Estimates for ideal, clean interfaces

P63/mmc Ta2GaC(0001) on F-43m BeTe(111)B | ML-r²SCAN+rVV10 (remark: this method failed a lab check: work of separation) | work of interfacial separation 2.13 J/m2
orthorhombic Y3Ge5(001)/bcc Nb(110) stack | ML-r²SCAN+rVV10 | work of interfacial separation 3.15 J/m2
hexagonal K3As(0001)/hexagonal MoSe2(0001) stack | ML-r²SCAN+rVV10 | work of interfacial separation 0.42 J/m2
tetragonal Mo5Si3(100)/cubic Ni3Ge(100) stack | ML-r²SCAN+rVV10 | work of interfacial separation 5.45 J/m2
hexagonal ZrB2(10-11)/orthorhombic Ca2Ge(001) stack | ML-r²SCAN+rVV10 (remark: this method failed a lab check: work of separation) | work of interfacial separation 1.72 J/m2
tetragonal ThOTe(001)/monoclinic As2Te3(100) stack | ML-r²SCAN+rVV10 | work of interfacial separation 0.24 J/m2
hexagonal NbSe2(0001)/tetragonal V8N(110) stack | ML-r²SCAN+rVV10 | work of interfacial separation 2.72 J/m2
TiSi2(010) (Cmcm)/hexagonal Pt2Ge(10-10) stack | ML-r²SCAN+rVV10 | work of interfacial separation 3.72 J/m2
orthorhombic BaPd(010)/cubic Ni3Ge(100) stack | ML-r²SCAN+rVV10 | work of interfacial separation 2.09 J/m2
Fm-3m Cu(100) on C2/m Ti8Se3(20-1) | ML-r²SCAN+rVV10 | work of interfacial separation 3.51 J/m2
rutile RuO2(101)/cubic Ca(100) stack | ML-r²SCAN+rVV10 | work of interfacial separation 3.79 J/m2
hcp Os(0001)/WC-type ZrTe(10-10) stack | ML-r²SCAN+rVV10 | work of interfacial separation 1.78 J/m2
C15 YPt2(100)/cubic YbHg(110) stack | ML-r²SCAN+rVV10 | work of interfacial separation 2.69 J/m2
monoclinic Pt6Si5(001)/rhombohedral SrSn2As2(0001) stack | ML-r²SCAN+rVV10 | work of interfacial separation 1.55 J/m2
cubic Fe(100)/CsCl-type NdHg(110) stack | ML-r²SCAN+rVV10 | work of interfacial separation 2.71 J/m2
Mn5Si3-type Y5Si3(0001)/rhombohedral Fe2O3(0001) stack | ML-r²SCAN+rVV10 (remark: this method failed a lab check: work of separation) | work of interfacial separation 3.46 J/m2
tetragonal ScPO4(110)/orthorhombic SiS2(100) stack | ML-r²SCAN+rVV10 | work of interfacial separation 0.15 J/m2
tetragonal CuInS2(101)/spinel ZnRh2O4(110) stack | ML-r²SCAN+rVV10 | work of interfacial separation 1.73 J/m2
1T-PdTe2(0001)/monoclinic NbSe3(001) stack | ML-r²SCAN+rVV10 | work of interfacial separation 0.39 J/m2
Pm-3m RuAl(110) on Pm-3n Nb3Sn(110) | ML-r²SCAN+rVV10 | work of interfacial separation 4.69 J/m2
cubic ZrRu(110)/spinel Mg2GeO4(110) stack | ML-r²SCAN+rVV10 (remark: this method failed a lab check: work of separation) | work of interfacial separation 2.96 J/m2
trigonal Co2AlSi2(11-20)/D03 Fe3Si(110) stack | ML-r²SCAN+rVV10 | work of interfacial separation 3.52 J/m2
cubic AuZn(111)/cubic HfW2(100) stack | ML-r²SCAN+rVV10 | work of interfacial separation 3.96 J/m2
monoclinic CoGe(100)/cubic YZn(100) stack | ML-r²SCAN+rVV10 | work of interfacial separation 3.46 J/m2